Neural-network predictions for real and hypothetical materials (not simulated directly).

[ML-r2SCAN+rVV10] Rh(001) on Hf-ended SrHfO3(101) (orthorhombic perovskite structure) (remark: this method failed a lab check): W_sep = 1.87 J/m^2
[ML-r2SCAN+rVV10] TmZrSb (I4/mmm), (001) surface plane: workfunction = 2.64 eV
[ML-r2SCAN and r2SCAN+rVV10] W3Se2S4 (P63mc): static k value = 10.6
[ML-r2SCAN] CaScAu4 (P4/mmm): bulk modulus = 97 GPa
[ML-r2SCAN] interface between Ta3Cr and amorphous HfO2 (remark: a learned potential made the glass; this method failed a lab check): EWF = 3.75 eV
[ML-r2SCAN+rVV10] cubic FeCo(110)/trigonal HfS2(0001) junction (remark: this method failed a lab check): W_sep = 1.21 J/m^2
[an ML model of the study of a defect (r2SCAN, against HSE06's band edges)] K2FeSb4OsBr2 (Cmcm), hydrogen interstitial (remark: further charges may be stable): defect formation energy for a midgap Fermi level, minimized over the allowed atomic chemical potentials = 1.21 eV
[ML-r2SCAN on a learned potential's paths] CsKRh10Se16 (C2/m), cesium diffusing interstitially, ion charge: 2, path: the easiest: migration energy = 0.58 eV
[ML-r2SCAN on a learned potential's paths] PoRh4Ge12 (Im-3), germanium diffusing interstitially, path: the easiest: migration energy = 0.50 eV
[ML-r2SCAN and r2SCAN+rVV10] Mg5TeSe4 (I-4m2): electronic dielectric constant = 4.44
[an ML model of a dielectric-dependent hybrid with spin–orbit coupling] interface of β-Al1.25In0.25Ga0.5O3 with β-(Al0.375Ga0.625)2O3 (substrate: β-Al0.25Ga1.75O3(010)) (remark: this method failed a lab check): conduction-band edge of β-Al0.75Ga1.25O3 above that of β-Al1.25In0.25Ga0.5O3 = 0.05 eV
[ML-r2SCAN+D3] amorphous Ga20Se80 (remark: a learned potential made the glass): predicted gap without tail states = 1.29 eV
[ML-r2SCAN, averaged at 300 K, over all directions] MoO3·H2O (P-1): average hole effective mass = 5.2 m_e
[ML-r2SCAN] Ca7Rh4Ge13 (P4/m): plasma frequency ωp = 2.45 eV
[an ML model of a dielectric-dependent hybrid with spin–orbit coupling] interface of KTa0.25Nb0.75O3 with SrZr0.75Hf0.25O3 (substrate: KTa0.75Nb0.25O3(001)) (remark: this method failed a lab check): conduction-band edge of SrZr0.75Hf0.25O3 above that of KTa0.25Nb0.75O3 = 2.58 eV
[ML-r2SCAN] SrTe (Fm-3m), (111) surface plane: VBM depth below vacuum = 3.90 eV
[ML-r2SCAN+rVV10 with HSE06 band edges] Bi3InSn2Se8 (C2/m), scandium-on-selenium substitution, at the defect's most favorable μ limit (remark: further charges may be stable): defect formation enthalpy with the Fermi energy at midgap = 1.76 eV
[ML-HSE06 with spin–orbit coupling] Al0.0625Ga0.9375As0.5625Sb0.4375/AlAs on InP(001) (remark: this method failed a lab check): valence-band edge of Al0.0625Ga0.9375As0.5625Sb0.4375 above that of AlAs = 0.78 eV
[ML-r2SCAN+rVV10 with HSE06 band edges] tetragonal MnF2(100)/monoclinic La2Si2O7(001) interface: valence-band edge of MnF2 above that of La2Si2O7 = 1.04 eV
[ML-r2SCANh] HoLiS2 (P43212): static k value = 14.8
[ML-r2SCAN] Pr2MgNi2 (P4/mbm) (remark: without LO-TO splitting): highest-frequency Γ mode without LO–TO splitting = 207 1/cm
[ML-r2SCAN+rVV10] a-GeTeSe (atomic ratio Ge:Te:Se = 13:29:58) (remark: a learned potential made the glass): energy of formation ΔEf = -0.02 eV/atom
[ML-r2SCAN+rVV10] a-Hf25.48Y8.73Al0.7O65.1 (remark: a learned potential made the glass): Young's modulus = 141 GPa
[ML-HSE06] LiVO3 (C2/c): predicted Eg = 4.64 eV